# Output of a DFT surrogate for known or invented materials (not first-principles results)

With ML-r²SCAN+rVV10, we obtain for the (10-14) surface of Ba2CoH2 (R-3m) a vacuum work function of 2.31 eV.
Calculations on the (100) surface of InPbRu2O7 (I41md) with ML-r²SCAN yield a vacuum work function of 5.32 eV.
Calculations on the (102) surface of Rh2AuGaTe4 (I-42m) with ML-r²SCAN+rVV10 yield a vacuum work function of 4.84 eV.
Calculations on Ca3SnN (111) (P4/mmm, tetragonal) with ML-r²SCAN yield a vacuum work function of 3.25 eV.